Surrogate-model predictions

Crystal, Space group, System, Functional, Remark, Result
zinc-blende GaP, F-43m, interstitial Cl and C on the P sublattice side by side, ML-predicted HSE06, -, binding energy in the neutral charge state 2.16 eV
InGaZnO4, P2/m, "La on In's site next to Sc on In's site, an ordered alloy", ML-predicted HSE06, -, "energy lowering upon pairing, La_In(+1) + Sc_In(0) → La_In–Sc_In(+1) 0.17 eV"
monoclinic Ga2O3, -, one Te atom in place of a host O atom in the first coordination shell of a single K interstitial, ML-predicted HSE06, -, stabilization energy of the pair in Te_O(+2) + K_i(+1) → Te_O–K_i(+3) -0.43 eV
α-quartz SiO2, -, interstitial Cu and Lu occupying one Si site side by side, ML-HSE06, shallow levels aren't counted, transition level above valence band (+1/0) 2.6 eV
silicon, -, interstitial N next to interstitial Ni, surrogate HSE06, -, neutral complex dissociation energy 0.76 eV
polar orthorhombic HfO2, -, yttrium on the hafnium site beside tungsten replacing a hafnium atom, estimated HSE06, shallow levels aren't counted, transition level above valence band (-1/-2) 4.97 eV
wurtzite AlN, -, Lu on Al's site next to interstitial C, estimated HSE06, -, binding energy for Lu_Al(0) + C_i(+4) → Lu_Al–C_i(+4) 0.37 eV
α-Al2O3, -, substitutional Ba on the Al sublattice paired with Ti on the Al site, ML-estimated HSE06, -, "energy lowering upon pairing, Ba_Al(+1) + Ti_Al(+1) → Ba_Al–Ti_Al(+2) 0.29 eV"
4H-SiC, P63mc, Mg_Si-Pd_Si pair, ML-predicted HSE06, shallow levels aren't counted, E_C − ε(-1/-2) 1.78 eV
wurtzite GaN, -, complex of O replacing a N atom and a Fe_i interstitial, ML-predicted HSE06, -, binding energy (positive if they attract) (O_N(+1) + Fe_i(0) → O_N–Fe_i(+1)) 0.14 eV
monoclinic ZrO2, -, one Ba atom in place of a host Zr atom and W on the Zr sublattice side by side, estimated HSE06, -, binding energy (positive if they attract) (Ba_Zr(0) + W_Zr(+2) → Ba_Zr–W_Zr(+2)) 0.26 eV
rock-salt MgO, -, "N_i interstitial beside an extra, interstitial K atom", estimated HSE06, -, pair binding energy (K_i(+1) + N_i(+2) → K_i–N_i(+3)) -0.53 eV
β-Si3N4, -, complex of K substituting for Si and interstitial Na, ML-predicted HSE06, -, binding energy for K_Si(-3) + Na_i(+1) → K_Si–Na_i(-2) 2.44 eV
cubic In2O3, -, single Na atom replacing In directly beside the Ga_In substitutional defect, ML-HSE06, shallow levels aren't counted, +1/0 transition level relative to the CBM (downward) 2.13 eV
HfZrO4, Pc, "1NN complex of N on the O sublattice with substitutional Cd on the Hf site, an ordered alloy", ML-HSE06, -, pair binding energy (Cd_Hf(-2) + N_O(-1) → Cd_Hf–N_O(-3)) -0.34 eV
diamond-cubic Ge, Fd-3m, Be on Ge's site next to Sn on Ge's site, ML-predicted HSE06, -, energy released by the reaction Be_Ge(-2) + Sn_Ge(0) → Be_Ge–Sn_Ge(-2) 0.01 eV
hexagonal La2O3, P-3m1, complex of one S atom in place of a host O atom and the Sb-on-La substitution at nearest-neighbour separation, surrogate HSE06, -, binding energy of the complex formed via S_O(0) + Sb_La(-2) → S_O–Sb_La(-2) 1.02 eV
bixbyite Sc2O3, -, H at an interstitial site as a nearest neighbour of substitutional Ga on the O site, ML-HSE06, shallow levels aren't counted, thermodynamic +4/+2 level above the valence band 2.35 eV
anatase TiO2, -, nearest-neighbor pair of the oxygen vacancy and substitutional carbon on the oxygen sublattice, ML-HSE06, shallow levels aren't counted, thermodynamic charge transition level (+3/0) from the valence band 3.09 eV
BAs, F-43m, "Au_int with charge -1, zinc-blende", surrogate r2SCAN, -, long-range migration barrier 1.31 eV
rutile SnO2, P42/mnm, Ag_Sn-Mg_Sn pair, ML-HSE06, shallow levels aren't counted, location of ε(+1/0) above the valence band edge 0.43 eV
Si2N2O, Cmc21, nearest-neighbour pair of Te substituting for N and the Li-on-Si substitution, ML-estimated HSE06, -, fixed-charge binding energy (q = +3) 4.82 eV
zincite (ZnO), -, Sn on Zn's site next to interstitial Cu, surrogate HSE06, shallow levels aren't counted, position of the +4/+3 level above the VBM 0.11 eV
rutile GeO2, -, complex of substitutional Se on the O site and the K interstitial at nearest-neighbour separation, ML-estimated HSE06, -, charge-neutral pair binding energy 0.15 eV
cubic Y2O3, -, nearest-neighbor pair of the O vacancy and Nb at an Y site, estimated HSE06, shallow levels aren't counted, position of the +4/+3 level above the VBM 2.55 eV
hafnon (HfSiO4), -, Re on the Hf site beside P substituting for Hf, ML-HSE06, -, energy released by the reaction P_Hf(+1) + Re_Hf(+1) → P_Hf–Re_Hf(+2) -0.04 eV
2H-MoS2, P63/mmc, nearest-neighbour configuration of one Ti atom in place of a host Mo atom and substitutional Ti on the Mo site, ML-HSE06, shallow levels aren't counted, transition level below conduction band (-1/-2) 0.93 eV
rhombohedral LaAlO3, -, Ca_Al-Zn_La complex, ML-estimated HSE06, shallow levels aren't counted, energy of the +2/+1 transition above the valence band top 0.24 eV
zinc-blende GaAs, F-43m, complex of substitutional P on the Ga sublattice and a Li atom at an interstitial site, estimated HSE06, shallow levels aren't counted, position of the +1/-1 level above the VBM 1.32 eV
ZnSe, F-43m, "interstitially diffusing S [+1], zinc-blende", ML-predicted r2SCAN, -, migration enthalpy 0.79 eV
diamond, -, Cu at an interstitial site with Sn at a site normally held by C as its nearest neighbour, ML-predicted HSE06, -, binding energy of the pair in charge state 0 0.05 eV